Compound, Symmetry, Case, Functional, Result
Np3Se4Br, "P2_1/c, monoclinic", -, ML-HSE06 hybrid DFT, predicted least direct gap with spin-orbit coupling 1.56 eV
YSb7Ti6O24, "P1, triclinic", -, ML-r2SCAN shifted to the HSE06 gap, onset of direct absorption at 10 per μm 4.06 eV
Ag-Mg-Ga compound Ag9MgGa2, "P-4, tetragonal", -, ML-r2SCAN meta-GGA, reflectance (650 nm) 84.6 %
AuBS2, "I-42d, tetragonal", -, ML-r2SCAN meta-GGA, strongest infrared line 598 cm-1
MnZnGeF10, "P4/nmm, tetragonal", -, ML-r2SCAN+rVV10, distance to the next valence band 0.006 eV
Hf2SeS2, "Immm, orthorhombic", -, ML-r2SCAN meta-GGA, resistivity times mean free path along worst axis 40.7 ×10⁻¹⁶ Ω m²
La2MnGa3CoPt7, "P-4m2, tetragonal", -, ML-r2SCAN meta-GGA, states at Fermi level with spin-orbit coupling 0.439 per eV per atom
strontium chromium nitride (Sr3CrN4), "Pmn2_1, orthorhombic", -, ML-r2SCAN meta-GGA, Young's modulus 61 GPa
Cu-Sn compound Cu2Sn, "Pnma, orthorhombic", -, ML-r2SCAN meta-GGA, spin polarisation at Fermi level 0 %
Sr4Mg(CN2)4F2, "I-4m2, tetragonal", -, ML-r2SCAN meta-GGA, elastic constant (C11) 117 GPa
RbAg2FeV2O8, P-3, at 300 K, ML-r2SCAN+U, four phonon percent of heat carrying phonons scattering 17.7
La3Zr5In2Pd4Rh6, "P-4m2, tetragonal", -, ML-r2SCAN meta-GGA, interband ε2 (3 eV) 15.9